Estimates for ideal, clean interfaces

We ran surrogate r2SCAN+rVV10 on VIr3(111) on top of barium disilicate (100) (remark: this method failed a lab check: work of separation) and found that its work of separation is 0.41 J/m². When ZrNi3(10-10) on top of AlGaN2(010) [wurtzite (10-10)] is calculated with surrogate r2SCAN+rVV10 (remark: this method failed a lab check: work of separation), the work of separation is 3.2 J/m².